Surrogate-model predictions

surrogate r2SCAN+rVV10 gives tetragonal ZrO$_{2}$(100) with a β-W(100) overlayer (remark: this method failed a lab check: work of separation) a work of separation per unit area of 2.5 J/m2.
surrogate r2SCAN+rVV10 predicts that Ta$_{4}$AlC$_{3}$(0001) with an YIr$_{2}$(110) overlayer has a work of separation per unit area of 5 J/m2.
surrogate r2SCAN+rVV10 predicts that Pm-3m TbMg(110) on P63/mmc Ti2AlC(0001) has a work of separation per unit area of 2.7 J/m2.
surrogate r2SCAN+rVV10 gives CaCl$_{2}$(100) with a Ti$_{2}$InN(0001) overlayer (remark: this method failed a lab check: work of separation) a work of separation per unit area of 1.1 J/m2.
surrogate r2SCAN+rVV10 predicts that Bi$_{2}$Se$_{3}$(0001) with a B$_{6}$P(10$\bar{1}$1) overlayer has a work of separation per unit area of 1 J/m2.
surrogate r2SCAN+rVV10 predicts that YB$_{6}$(111) with a HfH$_{2}$(101) overlayer has a work of separation per unit area of 2.3 J/m2.
surrogate r2SCAN+rVV10 predicts that AgScO$_{2}$(01$\bar{1}$2) with a SiC(110) [F$\bar{4}$3m] overlayer has a work of separation per unit area of 2.5 J/m2.
surrogate r2SCAN+rVV10 gives P63/mmc Ru(10-10) on P6/mmm AlB2(0001) a work of separation per unit area of 5 J/m2.
surrogate r2SCAN+rVV10 predicts that Sr$_{2}$NI(0001) with a PdGa(111) overlayer (remark: this method failed a lab check: work of separation) has a work of separation per unit area of 0.6 J/m2.
surrogate r2SCAN+rVV10 predicts that MgV$_{2}$O$_{6}$(001) with a MgPdF$_{6}$(01$\bar{1}$2) overlayer has a work of separation per unit area of 0.4 J/m2.
surrogate r2SCAN+rVV10 predicts that Sr$_{3}$BiN(100) with a ThNi$_{2}$(10$\bar{1}$1) overlayer (remark: this method failed a lab check: work of separation) has a work of separation per unit area of 1.4 J/m2.
surrogate r2SCAN+rVV10 predicts that YB$_{2}$(10$\bar{1}$1) with a Nb$_{3}$Te(110) overlayer has a work of separation per unit area of 3.8 J/m2.